Surrogate-model predictions

estimated HSE gives Cl on Si's site next to interstitial Cl in 4H-SiC (space group P63mc) a binding energy (positive if they attract) (Cl_Si(+3) + Cl_i(+1) → Cl_Si–Cl_i(+4)) of -0.81 eV.
ML-estimated HSE gives the complex formed by Na replacing Si and Sn replacing Si in α-quartz SiO2 a binding energy (positive if they attract) (Na_Si(-3) + Sn_Si(0) → Na_Si–Sn_Si(-3)) of 0.23 eV.
surrogate HSE predicts that the complex formed by Mo replacing Ge and Si replacing Ge in rutile GeO2 has a binding energy (positive if they attract) (Mo_Ge(+1) + Si_Ge(0) → Mo_Ge–Si_Ge(+1)) of 0.12 eV.
surrogate HSE gives the complex formed by C replacing N and an O interstitial in GaN a binding energy (positive if they attract) (C_N(-1) + O_i(0) → C_N–O_i(-1)) of 0.52 eV.
ML-HSE predicts that Zr on Ga's site next to interstitial Be in beta-Ga2O3 (space group C2/m) has a binding energy (positive if they attract) (Zr_Ga(+1) + Be_i(+2) → Zr_Ga–Be_i(+3)) of -0.77 eV.
estimated HSE predicts that the complex formed by Mn replacing Zr and a H interstitial in baddeleyite (ZrO2) has a binding energy (positive if they attract) (between neutral defects) of 3.64 eV.
surrogate HSE gives the complex formed by P replacing O and an Y vacancy in cubic Y2O3 (space group Ia-3, no. 206) a binding energy (positive if they attract) (between neutral defects) of 6.68 eV.
ML-predicted HSE predicts that the complex formed by Ga replacing O and a Na interstitial in α-Al2O3 has a binding energy (positive if they attract) (Ga_O(-2) + Na_i(-1) → Ga_O–Na_i(-3)) of 0.81 eV.
estimated HSE gives the complex formed by Sn replacing Zn and Ta replacing Zn in ZnO a binding energy (positive if they attract) (Sn_Zn(+2) + Ta_Zn(+3) → Sn_Zn–Ta_Zn(+5)) of -2.21 eV.
surrogate HSE gives the complex formed by Br replacing O and W replacing Al in rhombohedral LaAlO3 a binding energy (positive if they attract) (Fermi level at the valence band's top) of -1.07 eV.
surrogate HSE predicts that the complex formed by a K interstitial and a Li interstitial in InGaZnO4 (space group P2/m, no. 10) (ordered arrangement of the alloy atoms) has a binding energy (positive if they attract) (Fermi level at mid-gap) of -0.2 eV.
ML-estimated HSE predicts that the complex formed by Cl replacing Se and Ti replacing Zn in ZnSe has a binding energy (positive if they attract) (Fermi level at mid-gap) of -0.02 eV.
ML-predicted HSE gives the complex formed by As replacing Al and a N self-interstitial in AlN a binding energy (positive if they attract) (Fermi level at the conduction band's bottom) of 0.22 eV.
surrogate HSE predicts that the complex formed by K replacing In and a P vacancy in InP has a binding energy (positive if they attract) (K_In(0) + v_P(+1) → K_In–v_P(+1)) of 2.29 eV.
ML-predicted HSE predicts that Br on O's site next to interstitial F in monoclinic HfO2 (space group P21/c) has a binding energy (positive if they attract) (Br_O(-1) + F_i(-1) → Br_O–F_i(-2)) of 0.54 eV.
ML-HSE predicts that the complex formed by Ca replacing Si and an O vacancy in zircon (ZrSiO4) has a binding energy (positive if they attract) (Ca_Si(0) + v_O(+2) → Ca_Si–v_O(+2)) of 2.42 eV.
ML-predicted HSE predicts that P on N's site next to Ti on Si's site in β-Si3N4 (space group P63/m) has a binding energy (positive if they attract) (P_N(0) + Ti_Si(0) → P_N–Ti_Si(0)) of 0.15 eV.
surrogate HSE gives the complex formed by Be replacing Zr and I replacing O in HfZrO4 (space group Pc, no. 7) (ordered arrangement of the alloy atoms) a binding energy (positive if they attract) (Be_Zr(0) + I_O(+1) → Be_Zr–I_O(+1)) of 3.44 eV.
ML-HSE gives H on Ge's site next to Ni on Ge's site in diamond-cubic Ge (space group Fd-3m) a binding energy (positive if they attract) (H_Ge(-3) + Ni_Ge(0) → H_Ge–Ni_Ge(-3)) of 0.28 eV.
ML-estimated HSE predicts that C on P's site next to Se on P's site in zinc-blende GaP (space group F-43m) has a binding energy (positive if they attract) (C_P(-1) + Se_P(+1) → C_P–Se_P(0)) of 0.39 eV.
ML-predicted HSE predicts that B on C's site next to Zn on C's site in C (space group Fd-3m) has a binding energy (positive if they attract) (Fermi level at mid-gap) of 0.14 eV.
ML-predicted HSE predicts that the complex formed by Sn replacing Ca and Ta replacing Ca in alpha-CaF2 has a binding energy (positive if they attract) (between neutral defects) of 0.91 eV.
estimated HSE gives Se on Ge's site next to interstitial F in zinc-blende SiGe (space group F-43m) (an ordered alloy) a binding energy (positive if they attract) (Se_Ge(0) + F_i(-1) → Se_Ge–F_i(-1)) of 0.44 eV.
ML-estimated HSE gives the complex formed by O replacing As and a F interstitial in GaAs a binding energy (positive if they attract) (between neutral defects) of 2.27 eV.